Neural-network predictions for materials that may not exist (not calculations).

BaLa9As8SeS (space group Pmmm); ML-r²SCAN+rVV10; estimated Eg: 0.0 eV